1. ditantalum boride/β-Ga2O3 (100) interface: ML-r²SCAN with HSE06 band edges (remark: this method failed a lab check) n-type SBH 0.25 eV
2. ZrNi2Ga/zinc sulfide (001) interface: ML-r²SCAN with HSE06 band edges (remark: this method failed a lab check) n-type SBH 1.02 eV
3. FeCo2Si/AlGaN2 (0001) interface: ML-r²SCAN with HSE06 band edges (remark: this method failed a lab check) n-type SBH 1.93 eV
4. WIr3/silicon (110) interface, with segregated P: ML-r²SCAN with HSE06 band edges (remark: this method failed a lab check) n-type SBH 0.51 eV
5. MoAl5/β-Ga2O3 (100) interface: ML-r²SCAN with HSE06 band edges (remark: this method failed a lab check) n-type SBH -0.04 eV
6. ZrGa on InP(001): ML-r²SCAN with HSE06 band edges (remark: this method failed a lab check) n-type SBH 0.30 eV
7. YNi/germanium (111) interface: ML-r²SCAN with HSE06 band edges (remark: this method failed a lab check) n-type SBH 0.43 eV
8. yttrium antimonide/silicon (110) interface, with segregated Ca: ML-r²SCAN with HSE06 band edges (remark: this method failed a lab check) n-type SBH 0.54 eV
9. TiAl3 on CdS(10-10): ML-r²SCAN with HSE06 band edges (remark: this method failed a lab check) n-type SBH -0.02 eV
10. rhodium dioxide/silicon (110) interface, with segregated As: ML-r²SCAN with HSE06 band edges (remark: this method failed a lab check) n-type SBH 0.49 eV
11. Nb4N5 on GaN(10-10): ML-r²SCAN with HSE06 band edges (remark: this method failed a lab check) n-type SBH 0.76 eV
12. MgAu/aluminum nitride (000-1) interface: ML-r²SCAN with HSE06 band edges (remark: this method failed a lab check) n-type SBH 2.46 eV
13. Pd2Ga on H-terminated diamond(001): ML-r²SCAN with HSE06 band edges (remark: this method failed a lab check) n-type SBH 4.91 eV
14. europium disilicide/AlGaN2 (000-1) interface: ML-r²SCAN with HSE06 band edges (remark: this method failed a lab check) n-type SBH 1.77 eV
15. erbium monosilicide/6H-SiC (000-1) interface: ML-r²SCAN with HSE06 band edges (remark: this method failed a lab check; 4f levels left out) n-type SBH 2.01 eV
16. Ti2AlN/cadmium selenide (0001) interface: ML-r²SCAN with HSE06 band edges (remark: this method failed a lab check) n-type SBH -0.48 eV